Surrogate-model predictions

surrogate r2SCAN+rVV10 predicts that NaMgF₃(001) [Pnma] with a Mo₅Si₃(101) [I4/mcm] overlayer (remark: this method failed a lab check: work of separation) has a separation work of 0.77 J/m2.